Estimates for ideal, clean interfaces

Crystal; Theory; Remark; Work of separation W_sep [J/m^2]
Im-3m Fe(110) on Fd-3m Si(100); ML-estimated r2SCAN+rVV10; this method failed a lab check: work of separation; 3.39